Machine-learning estimates, not calculations

Formula & Functional & Work per unit area to separate the interface into two free surfaces [J m⁻²] \\
\hline
Ir2Si (001) [Pnma]/LaRh (010) [Cmcm] & ML-estimated r2SCAN+rVV10 & 3.2 \\
YN (100) [Fm-3m]/NaErS2 (10-14) [R-3m] & ML-estimated r2SCAN+rVV10 & 0.7 \\